| crystal | space group | theory | result |
|---|---|---|---|
| La3Y3Cu8Si8 | P-42m, tetragonal | ML-r²SCAN | shear elastic modulus 62 GPa |
| KSmSe2 | R-3m, rhombohedral | ML-r2SCAN and r2SCAN+rVV10 | static k value 11.8 |